Machine-learning estimates, not calculations

Formula & Method & Remark & Work per unit area to separate the interface into two free surfaces [J m⁻²] \\
\hline
TaNi2 (110) (I4/mmm)/Sr2TiO4 (001) (I4/mmm) & ML-predicted r2SCAN+rVV10 & this method failed a lab check: work of separation & 1.8 \\
Pt2Ge (10-10) (P-62m)/GaP (100) (F-43m) & ML-predicted r2SCAN+rVV10 & this method failed a lab check: work of separation & 2.7 \\